Surrogate-model predictions

## anatase (TiO2), Y–Re complex (Y_Ti–Re_Ti)
estimated hybrid DFT (HSE06) results
association energy for Re_Ti³⁺ + Y_Ti¹⁻ ⇌ (Re_Ti–Y_Ti)²⁺ (isolated defects minus complex): 0.31 eV

## ZnO, Mn–Li complex (Mn_i–Li_Zn)
estimated hybrid DFT (HSE06) results
association energy for Li_Zn¹⁻ + Mn_i³⁺ ⇌ (Li_Zn–Mn_i)²⁺ (isolated defects minus complex): 2.5 eV

## Si, Lu diffusing interstitially, q=+3
ML-predicted hybrid DFT (HSE06) results
migration barrier: 1.88 eV

## baddeleyite (ZrO2), Sr–In complex (Sr_Zr–In_Zr)
ML-predicted hybrid DFT (HSE06) results
remark: shallow levels aren't counted
ε(1-/3-) − Ev: 1.75 eV

## orthorhombic Si2N2O (space group Cmc2_1, no. 36), Be diffusing interstitially, orthorhombic, q=0
ML-estimated DFT (r2SCAN) results
migration barrier: 1.2 eV

## θ-Al2O3 (space group C2/m), N on O's site next to Si on O's site
estimated hybrid DFT (HSE06) results
remark: shallow levels aren't counted
ε(1+/0) − Ev: 3.57 eV

## AlN, Mn–Ba complex (Mn_Al–Ba_Al)
surrogate hybrid DFT (HSE06) results
association energy for Ba_Al¹⁻ + Mn_Al¹⁻ ⇌ (Ba_Al–Mn_Al)²⁻ (isolated defects minus complex): -0.42 eV

## GaN, Si–C complex (Si_N–C_N)
ML-predicted hybrid DFT (HSE06) results
remark: shallow levels aren't counted
ε(2+/0) − Ev: 0.96 eV

## m-HfO2, F–La complex (F_i–La_Hf)
ML-predicted hybrid DFT (HSE06) results
association energy for neutral defects (isolated defects minus complex): 1.79 eV

## 3C-SiC (space group F-43m, no. 216), Cu–P complex (Cu_i–P_Si)
ML-hybrid DFT (HSE06) results
association energy for neutral defects (isolated defects minus complex): 0.77 eV

## InP, Na–S complex (Na_i–S_P)
surrogate hybrid DFT (HSE06) results
association energy for Fermi level in the middle of the gap (isolated defects minus complex): -0.42 eV

## hexagonal WS2 (space group P6_3/mmc, no. 194), Hf diffusing interstitially, bulk 2H, q=+2
ML-DFT (r2SCAN) results
migration barrier: 1.59 eV

## hafnon (HfSiO4), Be–Ga complex (Be_i–Ga_Hf)
surrogate hybrid DFT (HSE06) results
association energy for Ga_Hf³⁻ + Be_i⁰ ⇌ (Ga_Hf–Be_i)³⁻ (isolated defects minus complex): 1.37 eV

## α-quartz SiO2 (space group P3221), Ga on Si's site next to Zn on Si's site
ML-predicted hybrid DFT (HSE06) results
remark: shallow levels aren't counted
ε(2-/3-) − Ev: 4.5 eV

## GaAs, W diffusing interstitially, q=+4
estimated DFT (r2SCAN) results
migration barrier: 1.73 eV

## monoclinic ordered Hf0.5Zr0.5O2 (space group Pc, no. 7), Fe–La complex (Fe_i–La_Zr), an ordered alloy
ML-predicted hybrid DFT (HSE06) results
association energy for La_Zr¹⁻ + Fe_i³⁺ ⇌ (La_Zr–Fe_i)²⁺ (isolated defects minus complex): 0.74 eV